Estimates, from a fitted model

Columns: ML-estimated band gap [electronvolts]; ML-estimated bulk modulus [GPa]
Ga2 Na3 O12 P3 = 6.2, 100
In7 Li1 S9 Se2 = 2.1, 53
Ca1 Ho2 S4 = 2.9, 71
As0.65P0.35 = 0.30, 32.9
Ag2 Cs2 O4 Zr1 (P4_2/mcm) = 3.1, 40.8
Pb2.96Ca0.04V2O8 = 3.1, 43.4
SnS0.62Se1.38 (P-3m1) = 1.4, 32.8
Sn0.25Si0.75 = 0.9, 79
RbLa1.05W0.95O6 = 3.6, 66
Mo0.93Ta0.07Se2 (P6_3/mmc) = 1.4, 46.4
RbIn(SnSe3)2 = 1.8, 19.7
Li2NiW1.7Mo0.3O8 = 2.8, 120
ZnSe0.8O0.2 = 2.3, 74
In0.76Al1.24NaS3.5 = 3.3, 28.4
Cs1.95K0.05PtCl6 = 2.2, 12.1
Er2 O13 V4 = 2.9, 91
YMoO4 = 1.6, 154
K7YbTi2O9 = 3.5, 52
Ca1 Gd1 N3 = 1.1, 101
Cs3Sb0.86Bi1.14Cl9 = 2.8, 15.2
Mg3In2O6 = 4.1, 149
Bi2Ge0.44Si0.56O5 = 3.5, 81
Cd3 Mo1 O10 S2 = 3.9, 48.1
As2 I3 O13 Rb1 = 3.9, 30.7
Fe1 La15 O24 = 3.6, 119
Cd2 Nd1 P1 Sb4 Sn2 = 0.23, 55
Ge3 N1 P3 = 1.3, 58
Ca0.06Mg0.94WO4 (P2/c) = 4.1, 148
Cd0.8Mg0.2Se = 2.2, 52
K2 O3 Sb8 = 1.2, 26.9
CsPbI2.79Br0.21 = 1.8, 12.5
Cu2 S2 Sn1 = 1.2, 55